Surrogate-model predictions

With surrogate r2SCAN+rVV10, we obtain for Mo5Ge3(110) (I4/mcm)/Os(10-11) (P63/mmc) a work of interfacial separation of 5.56 J m⁻². Calculations on Fe3Al2Si4(010) (Cmcm)/AgInS2(101) (I-42d) with surrogate r2SCAN+rVV10 (remark: this method failed a lab check: work of separation) yield a work of interfacial separation of 1.86 J m⁻². With surrogate r2SCAN+rVV10, we obtain for PdTe(0001) (P63/mmc)/NbB(111) (Cmcm) a work of interfacial separation of 3.37 J m⁻². Calculations on MoO2(101) (P42/mnm)/PbZrO3(011) (Pbam) with surrogate r2SCAN+rVV10 (remark: this method failed a lab check: work of separation) yield a work of interfacial separation of 1.33 J m⁻². With surrogate r2SCAN+rVV10, we obtain for TbHg(100) (Pm-3m)/TiSi(110) (Pnma) a work of interfacial separation of 2.75 J m⁻². With surrogate r2SCAN+rVV10, we obtain for Fm-3m Pd(100) on Fm-3m CdF2(111) (remark: this method failed a lab check: work of separation) a work of interfacial separation of 0.81 J m⁻². With surrogate r2SCAN+rVV10, we obtain for Mo2N(001) (I41/amd)/LiF(100) (Fm-3m) (remark: this method failed a lab check: work of separation) a work of interfacial separation of 0.66 J m⁻². With surrogate r2SCAN+rVV10, we obtain for P6/mmm HfB2(10-11) on P63/mcm Zr5Si3(10-10) a work of interfacial separation of 4.05 J m⁻². With surrogate r2SCAN+rVV10, we obtain for TmIn3(110) (Pm-3m)/ZrRh3(110) (Pm-3m) a work of interfacial separation of 3.57 J m⁻². With surrogate r2SCAN+rVV10, we obtain for NiMnSb(111) (F-43m)/PtSi(011) (Pnma) a work of interfacial separation of 2.89 J m⁻². Calculations on P-6m2 NbN(10-12) on C2/m BaBiO3(111) with surrogate r2SCAN+rVV10 (remark: this method failed a lab check: work of separation) yield a work of interfacial separation of 4.18 J m⁻². Calculations on P-62m Pd2Ge(10-10) on Pm-3m HoRh(110) with surrogate r2SCAN+rVV10 yield a work of interfacial separation of 3.09 J m⁻². With surrogate r2SCAN+rVV10, we obtain for YSi(010) (Cmcm)/Ru(10-11) (P63/mmc) a work of interfacial separation of 3.14 J m⁻². With surrogate r2SCAN+rVV10, we obtain for AlTi4N3(0001) (P63/mmc)/Au(111) (Fm-3m) a work of interfacial separation of 4.64 J m⁻². Calculations on LaSb(100) (Fm-3m)/Sn(100) (I41/amd) with surrogate r2SCAN+rVV10 yield a work of interfacial separation of 1 J m⁻². With surrogate r2SCAN+rVV10, we obtain for PdTe2(0001) (P-3m1)/PdSi(011) (Pnma) a work of interfacial separation of 1.26 J m⁻². Calculations on V(100) (Im-3m)/ZnCr2O4(100) (Fd-3m) with surrogate r2SCAN+rVV10 (remark: this method failed a lab check: work of separation) yield a work of interfacial separation of 3.71 J m⁻². With surrogate r2SCAN+rVV10, we obtain for SiO2(10-10) (P3221)/Li2CN2(101) (I4/mmm) a work of interfacial separation of 1.9 J m⁻². With surrogate r2SCAN+rVV10, we obtain for Sb(0001) (R-3m)/Au2O3(100) (Fdd2) (remark: this method failed a lab check: work of separation) a work of interfacial separation of 2.36 J m⁻². Calculations on W(111) (Im-3m)/MnIr(110) (P4/mmm) with surrogate r2SCAN+rVV10 yield a work of interfacial separation of 5.02 J m⁻². With surrogate r2SCAN+rVV10, we obtain for CaS(100) (Fm-3m)/ZrO2(001) (P42/nmc) a work of interfacial separation of 0.56 J m⁻². With surrogate r2SCAN+rVV10, we obtain for LaRh(001) (Cmcm)/InP(110) (F-43m) (remark: this method failed a lab check: work of separation) a work of interfacial separation of 2.07 J m⁻². Calculations on CuI(110) (F-43m)/Pb2OClF(001) (Cmme) with surrogate r2SCAN+rVV10 yield a work of interfacial separation of 0.32 J m⁻². With surrogate r2SCAN+rVV10, we obtain for Pm-3m LaPb3(100) on Fm-3m Ir(111) a work of interfacial separation of 3.23 J m⁻².